ML-HSE06 gives tetragonal YOCl (space group #129) an electronic permittivity of 3.7.
ML-r2SCAN predicts that monoclinic Ge4TaN7 (space group #12) has an electronic permittivity by r2SCAN of 6.1.
ML-HSE06 gives triclinic CdAlSbTe (space group #2) an electronic permittivity of 9.
ML-HSE06 predicts that orthorhombic GeIBr (space group #62) has an electronic permittivity of 6.1.
ML-r2SCAN gives triclinic Tl3SbS4 (space group #2) an electronic permittivity by r2SCAN of 7.3.
ML-r2SCAN+U+rVV10 and HSE06 gives tetragonal C10H6CuP4RuGe4 (space group #131) an electronic permittivity of 5.8.
ML-HSE06, on the structure from r2SCAN+rVV10 predicts that orthorhombic YInSe3 (space group #63) has an electronic permittivity in HSE06 of 8.
ML-r2SCAN+rVV10 and PBEsol+U gives cubic MnSbSBrO (space group #217) an electronic permittivity of 6.5.
ML-r2SCAN predicts that BiB3S6 (space group P1) has an electronic permittivity by r2SCAN of 8.
ML-r2SCAN gives BaZnS2 (space group Pmc21) an electronic permittivity by r2SCAN of 5.3.
ML-r2SCAN gives monoclinic Rb5Ag6B11O22 (space group #5) an electronic permittivity of 2.8.
ML-HSE06 gives tetragonal MgMnGeO4 (space group #91) an electronic permittivity of 3.4.
ML-r2SCAN predicts that monoclinic Ra2ZnWO6 (space group #14) has an electronic permittivity by r2SCAN of 4.7.
ML-r2SCAN predicts that monoclinic CuTaO3 (space group #12) has an electronic permittivity of 4.9.
ML-r2SCAN gives triclinic C11H9NO4 (space group #2) an electronic permittivity of 3.1.
ML-r2SCAN predicts that triclinic Al16Si3SnSb8Se4 (space group #2) has an electronic permittivity by r2SCAN of 10.
ML-HSE06 gives TlMnCl3 (space group Pm-3m) an electronic permittivity of 3.8.
ML-HSE06 predicts that monoclinic K3NaMo2O8 (space group #15) has an electronic permittivity of 2.6.
ML-r2SCAN gives triclinic Ca16Zr9Ta7O41N7 (space group #1) an electronic permittivity of 4.7.
ML-HSE06 gives hexagonal KMnS4·3H2O (space group #186) an electronic permittivity of 3.7.
ML-HSE06 gives rhombohedral CaNi2(PO4)2 (space group #148) an electronic permittivity of 3.1.
ML-r2SCAN gives monoclinic K2Hf2O5 (space group #4) an electronic permittivity of 3.4.
ML-r2SCAN and HSE06 gives rhombohedral La8Ti5ReO24 (space group #148) an electronic permittivity of 5.2.
ML-r2SCAN and r2SCAN+rVV10 gives monoclinic Mg(IO3)2·4H2O (space group #14) an electronic permittivity of 3.0.
ML-HSE06 gives tetragonal Sr5CdSi3N8 (space group #122) an electronic permittivity of 4.8.
ML-r2SCAN gives Mg3PtSe4 (space group I-42m) an electronic permittivity by r2SCAN of 6.4.
ML-r2SCAN and r2SCAN+rVV10 predicts that Sr3La3CuAg2Se6S3 (space group Cm) has an electronic permittivity of 6.7.
ML-r2SCAN+U and HSE06 predicts that rhombohedral Sr3Sm2CdSb2O12 (space group #148) has an electronic permittivity of 3.7.
ML-r2SCAN gives orthorhombic AcSc2Ge2BO10 (space group #35) an electronic permittivity of 3.7.
ML-r2SCAN gives NbO2F (space group P21/c) an electronic permittivity by r2SCAN of 4.1.
ML-HSE06 predicts that orthorhombic NaAg3O2 (space group #72) has an electronic permittivity of 5.2.
ML-r2SCAN and r2SCAN+rVV10 gives K2Li2NpS4 (space group C2/m) an electronic permittivity of 4.4.